Machine-learning estimates, not calculations

I4/mmm TiH2(101) on P63/mcm Hf5Al3N(0001) / surrogate r2SCAN+rVV10 / work of separation: 2.7 J/m²